Task: estimate the ML-HSE result for the (10$\bar{1}$) face of monoclinic NaAgZrTe$_3$ (#11) (from the bulk band edges).
Answer: VBM depth below vacuum 3.76 eV